Machine-learning estimates, not calculations

HfO2 (Pca21), Ti_Hf-Be_i pair by surrogate HSE06 → binding energy (positive if they attract) (Fermi level at the host's own trapped hole's level) 0.14 eV
hexagonal La2O3, Be on La's site next to Ga on La's site by estimated HSE06 → energy gain upon Be_La(-1) + Ga_La(0) → Be_La–Ga_La(-1) 0.35 eV
orthorhombic YF3, interstitial Br atoms, q = +1 by ML-r2SCAN → hopping barrier for long-range diffusion 0.92 eV
HfZrO4 (Pc), Fe in place of one Zr atom next to substitutional Ga on the Hf sublattice, an ordered alloy by ML-HSE06 → energy lowering upon pairing, Fe_Zr(+1) + Ga_Hf(0) → Fe_Zr–Ga_Hf(+1) 0.39 eV
wurtzite AlN (P63mc), Ag_Al-V_Al pair by ML-predicted HSE06 → binding energy for E_F pinned at the conduction band's bottom -2.01 eV
periclase (MgO), Sn on Mg's site next to interstitial Co by estimated HSE06 (remark: shallow levels aren't counted) → transition level below conduction band (+4/+3) 4.36 eV
α-Al2O3, Be_Al-Nb_Al complex by surrogate HSE06 → association energy for Be_Al(+1) + Nb_Al(+2) → Be_Al–Nb_Al(+3) -0.26 eV
bixbyite In2O3 (Ia-3), nearest-neighbor pair of a Fe atom at an interstitial site and S replacing an O atom by surrogate HSE06 → neutral binding energy 0.12 eV
2H-WS2 (P63/mmc), nearest-neighbor pair of a H_i interstitial and tungsten on the sulfur site by estimated HSE06 (remark: shallow levels aren't counted) → transition level below conduction band (+1/0) 0.88 eV
zinc-blende GaP, 0 state of Pd in interstitial configuration by estimated HSE06 → long-range migration barrier 0.43 eV
zinc-blende GaAs, vacancy of As next to interstitial Li by ML-predicted HSE06 (remark: shallow levels aren't counted) → transition level for 0/-2 relative to the VBM 1.24 eV
germanium, nearest-neighbour configuration of I occupying one Ge site and Al on the Ge sublattice by estimated HSE06 (remark: shallow levels aren't counted) → transition level below conduction band (+1/0) 0.18 eV
diamond cubic Si (Fd-3m, #227), defect pair of vanadium at an interstitial site and an As substitutional by ML-predicted hybrid DFT (HSE06) (remark: shallow levels aren't counted) → (+/2+) double donor level below the conduction band 0.6 eV
HfSiO4 (I41/amd), nearest-neighbor pair of a phosphorus atom occupying a hafnium site and barium in place of one silicon atom by surrogate HSE06 → pair binding energy for a Fermi level at mid-gap 2.29 eV
β-Si3N4, Se on N's site next to interstitial Li by ML-estimated HSE06 → neutral complex dissociation energy 2.46 eV
YOF, +5 state of Sb interstitial, rhombohedral by ML-r2SCAN → rate-limiting migration barrier 2.99 eV
rock-salt TiC, vacancy-assisted P on C sites (with V_C) by surrogate r2SCAN → hopping barrier for long-range diffusion 4.47 eV
α-quartz SiO2 (P3221), nearest-neighbor pair of a Cu atom at an interstitial site and Ba in place of one Si atom by estimated HSE06 (remark: shallow levels aren't counted) → transition level above valence band (+2/+1) 0.56 eV
zinc-blende GaSb, single Ti atom replacing Ga immediately neighbouring H at an interstitial site by estimated HSE06 → binding energy (Fermi level at the conduction band's bottom) 0.76 eV
zinc-blende InP, B-on-In substitution directly beside interstitial K by surrogate HSE06 → binding energy (positive if they attract) (Fermi level at mid-gap) 0.07 eV
ZrO2 (P21/c), interstitially diffusing Fe in the +4 charge state, monoclinic by estimated r2SCAN → activation energy for migration 2.72 eV
wurtzite BeO (P63mc), Ta_Be substitutional defect directly beside Li at an interstitial site by ML-estimated HSE06 → binding energy (positive if they attract) (Ta_Be(-1) + Li_i(+1) → Ta_Be–Li_i(0)) 1.79 eV
zinc-blende BAs, N on the As sublattice paired with the Li_i defect at nearest-neighbour distance by ML-predicted HSE06 → binding energy (attraction positive) for N_As(-1) + Li_i(+1) + e⁻ → N_As–Li_i(-1) 1.06 eV
zinc-blende SiGe (F-43m), Sn-on-Ge substitution paired with the Re-on-Ge substitution at nearest-neighbour distance, an ordered alloy by surrogate HSE06 (remark: shallow levels aren't counted) → +3/+2 thermodynamic level (from VBM) 0.1 eV